Estimated by a model fitted to DFT

{"formula": "gallium nitride", "case": "B_Ga-Cr_i", "xc": "ML-HSE06 hybrid DFT", "remark": "shallow levels aren't counted", "transition level ε(+/2+) measured from the VBM [eV]": 1.87}